These calculated values have been blurred a little, so none is exact

baddeleyite-type hafnium oxide, Si$_\text{Hf}$-Y$_\text{Hf}$ pair
functional: approximate HSE06
(0/-1) defect level above the top of the valence band: 0.47 eV